Surrogate-model predictions

1. alpha-quartz SiO2 (P3221), first-neighbour pair formed by Nb at a site normally held by Si and the Si monovacancy: estimated HSE06 (remark: shallow levels aren't counted) -2/-3 transition level relative to the CBM (downward) 2.37 eV
2. alpha-GaN, complex of B at a Ga site and a Cu atom at an interstitial site: ML-HSE06 (remark: shallow levels aren't counted) charge transition level (+2/+1) below the conduction band minimum 2.39 eV
3. bixbyite In2O3, Sr_In substitutional defect in the first coordination shell of Na at a site normally held by In: ML-estimated HSE06 (remark: shallow levels aren't counted) charge transition level (0/-1) below the conduction band minimum 1.44 eV
4. InGaZnO4 (P2/m), one Sb atom in place of a host Ga atom with an extra H atom between lattice sites as its nearest neighbour, an ordered alloy: estimated HSE06 (remark: shallow levels aren't counted) transition level below conduction band (+3/+1) 0.15 eV
5. rutile SnO2, Ca_Sn-Ta_Sn pair: ML-estimated HSE06 (remark: shallow levels aren't counted) transition level below conduction band (0/-1) 1.99 eV